# ML estimates

When Sr2(SbO4)Br in P21/c, No. 14 is calculated with ML-r²SCAN, the valence-band separation E_v1 − E_v2 is 0.00 eV.
When MnCl2 in R-3m is calculated with ML-r2SCAN+U+rVV10, the phonon cutoff frequency is 292 cm^-1.
We ran ML-r²SCAN on Ba2Pt3Ga in P-3m1, No. 164 and found that its elastic stiffness C13 is 39 GPa.
We ran ML-r2SCAN+U on Mn2MoZrO6 in R3, No. 146 and found that its elastic stiffness C33 is 228 GPa.
We ran ML-r2SCAN+rVV10 shifted to the HSE06 gap on Fr2SBr4Cl2 in I4/mmm, No. 139 and found that its predicted absorption onset relative to the band gap is 0.34 eV.
When Li2VAsW2O12 in P1, No. 1 is calculated with ML-r2SCANh, of the electrons alone, at long wavelengths, the birefringence is 0.21.
When K2Os3O5Cl7 in C2/c, No. 15 is calculated with ML-r²SCAN, the E_coh is 4.2 eV per atom.
When MgRh6As4 in P-6m2, No. 187 is calculated with ML-r²SCAN, the vibrational free energy F_vib at T = 100 K is 27 meV/atom.